These calculated values have been blurred a little, so none is exact

When the Y vacancy beside F on the O site in C-type Y2O3 is calculated with approximate HSE06 (remark: the host may rearrange around F_O–v_Y(+1)), the pair binding energy at total charge +1 is 1.01 eV.
We ran approximate HSE06 on Ga on Al's site next to interstitial N in w-AlN and found that its fixed-charge binding energy (q = 0) is -0.13 eV.
When H on interstitial sites [+1] in tetragonal ZrO2 is calculated with approximate HSE06, the migration enthalpy (in all three dimensions) is 0 eV.
When the first-neighbour pair formed by one F atom in place of a host O atom and an interstitial O atom in α-Al2O3 (R-3c) is calculated with approximate HSE06 (remark: F_O–O_i(-1) has rearranged away from the named sites), the binding energy (positive if they attract) (F_O(+1) + O_i(-2) → F_O–O_i(-1)) is 3.64 eV.
We ran approximate HSE06 on the 1NN complex of Mg at a site normally held by Si with O on the N sublattice in β-Si3N4 (P63/m) and found that its position of the 0/-1 level above the VBM is 1.45 eV.
When O substituting for C beside B at a Si site in 3C-SiC (F-43m) is calculated with approximate HSE06, the complex binding energy with E_F at mid-gap is 2.43 eV.
We ran approximate HSE06 on the C_B-C_N complex in h-BN (P63/mmc) and found that its binding energy associated with C_B(+1) + C_N(0) → C_B–C_N(+1) is 0.9 eV.
When a Re_W substitution beside Cl at a S site in 2H-WS2 is calculated with approximate HSE06 (remark: the donor level of Re_W is probably too deep), the energy lowering upon pairing, Cl_S(0) + Re_W(0) → Cl_S–Re_W(0) is 0.34 eV.